Learned estimates of DFT results for real and hypothetical materials:

Q: What does ML-HSE06 hybrid DFT give for Mg7ZnC4N8O4 (space group P-1)?
A: The estimated band-gap energy is 4.72 eV.